Estimates, from a fitted model

For each compound: ML-estimated total thermal conductivity [W/(m K)]; ML-estimated maximum zone-centre phonon frequency [THz]
Ni2CrS2 | 3.10 12.0
CuMgBi | 25.9 6.19
BaK2TeF2 | 1.56 7.49
As2Mg2Sr (P-3m1, #164) | 5.7 8.17
ZrGa4O8 (C2/m) | 6.9 24.0
TaCoBi | 6.6 7.50
Pd0.4Zn0.6O (P4_2/mmc, #131) | 7.9 18.0
SrNaP | 2.47 6.88